# Properties predicted by machine learning for materials that may not exist (not first-principles results)

ML-r²SCAN+rVV10 gives the cubic MgRh2O4(111)/fcc Cu(110) interface, lattice match 3 (remark: this method failed a lab check) a work of separation of 2.77 J/m².

ML-r²SCAN+rVV10 with HSE06 band edges gives N_{S} in cadmium sulphide in P63mc (remark: further charges may be stable) a transition level above valence band (0/-1) of 0.64 eV.

ML-r2SCAN predicts that CrNi2Ir in P4/mmm has a plasma frequency of 5.37 eV.

ML-HSE06 + SOC gives the Al0.25Ga0.75As0.125P0.875/AlP heterojunction, (001) orientation, at the in-plane lattice constant of Al0.25Ga0.75P (remark: this method failed a lab check) an electron barrier from the first layer into the second of -0.47 eV.

ML-r2SCAN gives CuK2As in Cmcm a static dielectric constant of 10.6.

ML-r²SCAN+rVV10 gives the cubic Laves phase YPt2(111)/orthorhombic In4Te3(010) interface (remark: this method failed a lab check) a work of separation of 1.79 J/m².

ML-r²SCAN with HSE06 band edges gives P on Ge's site in Ge7Si9 in Pm (remark: further charges may be stable) a transition level above valence band (+1/0) of 0.95 eV.

ML-r²SCAN+rVV10 predicts that the tetragonal PbClF(001)/rhombohedral Al2O3(0001) interface, lattice match 4 (remark: this method failed a lab check) has a work of separation of 0.63 J/m².

ML-r²SCAN+rVV10 predicts that BaTe2O in Cmcm has a shear modulus of 17.6 GPa.

ML-r²SCAN+rVV10 gives SePdF2 in P21 a mean linear thermal expansion at 300 K of 16.5 ppm/K.

an ML model of the study of adsorption in HSE06+D4 (starting from r²SCAN+rVV10's structures) predicts that a (31-2) slab of Hf3GaY2N3 in C2/m has an adsorption energy of CO by HSE06+D4 of -2.94 eV.

ML-r²SCAN+rVV10 gives amorphous (SiO2)0.96(MgO)0.04 (remark: a learned potential made the glass) a density of 2.24 g/cm³.

ML-r2SCAN gives amorphous (Al2O3)0.344(Bi2O3)0.256(ZrO2)0.4 (remark: a learned potential made the glass) a static dielectric constant of 18.1.

ML-r2SCAN gives a dilute Mn solute in Ir in Fm-3m a heat of solution from its element of -0.92 eV.

ML-r²SCAN+rVV10 predicts that amorphous Ge3As33Se64 (remark: a learned potential made the glass) has a Young's modulus of 14.3 GPa.

ML-HSE06 gives ordered Sc3SnTe0.5Se1.5 in C2/m a predicted band gap of 0.00 eV.